Estimates, from a fitted model

For each compound: ML-estimated high-frequency dielectric constant; ML-estimated Debye temperature [K]; ML-estimated thermal conductivity κ [W/(m K)]
Mg0.97Fe0.03O 2.99, 915, 20.5
BeF6Rb4 1.93, 231, 0.96
Ge0.97Sn0.03S 11.5, 267, 1.58
SrI2C12N4 3.33, 217, 3.38
Cs1.94Li0.06IrW3O12 4.72, 256, 1.51
tetragonal AsFeOY (P4/nmm) 12.1, 340, 4.00
cubic Ga4O12Si3 (I-43d) 2.79, 555, 5.9
Ba2CuI2O2 4.58, 173, 1.76
cubic InO (Fm-3m) 5.9, 278, 16.5
Bi2Sr2Te5 18.6, 174, 0.87
SSb2Sn2Te4 33.1, 174, 0.458
Cs0.9K0.1F 2.18, 176, 0.62
Mg0.01Be0.99Fe2Se4 9.8, 227, 3.56
CeMoO4 4.68, 398, 3.30
Y0.53Gd0.47VO4 4.05, 424, 7.0
Si0.95Ge0.05C 6.6, 1074, 155
Ho1.96Dy0.04O3 3.56, 390, 7.0
Al0.48CuGa0.52O2 4.84, 533, 5.5
Ba2FeBiO5 (Pnma) 4.61, 287, 1.81
F12MnV2 2.62, 262, 1.36
F4N3RbZn6 3.29, 369, 2.73
La4N2O2Se 5.8, 271, 2.32
CsRh5S8 12.3, 320, 3.87
TbYO3 3.87, 446, 3.12
Fe3InO5.96Se0.04 5.3, 516, 6.6
Cl5P 3.29, 160, 1.23
AsSSi 6.8, 233, 4.79
Cs6GeMnP4 6.3, 139, 0.77
Na3Ba2NbN4 4.96, 314, 1.96
Te0.64O0.36 11.0, 187, 2.71
In0.77Ga0.23N 6.5, 427, 31.4